Estimates, from a fitted model

For each compound: ML-estimated formation enthalpy [eV/at.]; ML-estimated volume per atom [Å³]
MnAs2N2O3 -0.84 14.75
FCl -0.50 20.0
Ge2Pr2Te5 -1.00 29.6
Fe0.75Ni0.25Cl2 -1.13 21.7
cesium tetrabromopalladate(II) -1.44 41.8
InHf -0.30 21.6
TaTe3 -0.36 27.2
NdNaK2Br6 -2.08 34.5
Mg3Zr -0.06 22.1
Yb2Cd17 -0.18 22.2
BSbF8 -2.54 13.97
Ni3TeSe6 -0.30 19.03
Zr3B2 -0.68 15.38
NiO3 -0.46 9.94
hexagonal Pd2Na2 (P63/mmc) -0.16 18.46
Ga4CdAs4Se -0.46 23.6
Co3Eu2Te2O8 -1.91 13.50
S2GeH4O10 -1.42 10.38
cubic cobalt indate (Fd-3m) -1.75 12.39
C2/c CaTiBO4F -3.28 11.15
ScAs2H7CNO8 -1.33 10.75
Zr3ZnF14 -3.78 13.23
CaBr3 -1.89 33.2
YGe2 -0.66 20.6